Estimates, from a fitted model

Room-temperature ML-estimated Debye temperature of BaCd0.9Mg0.1Ge3: 220 kelvins
Room-temperature ML-estimated Debye temperature of Y5Ag3: 180 kelvins
Room-temperature ML-estimated Debye temperature of AlBCr10Ge2: 550 kelvins